ScNi4Sn6 [I-42m, No. 121] was studied in ML-r2SCAN meta-GGA, where its ε_2^inter(1 eV) equals 30.4.